ScPSe₄ (P-1)
functional: ML-r2SCAN+rVV10
predicted derivative of the band gap with respect to ln V: 1.97 eV

ZnCa₂F₆ (R-3)
functional: ML-r2SCAN
predicted derivative of the band gap with respect to ln V: -1.66 eV